Values estimated by a neural network (not simulated directly)

ML-DFT-r2SCAN run on Sr₈As₅I in I-4, tetragonal finished: r2SCAN-calculated ε_inf = 7.28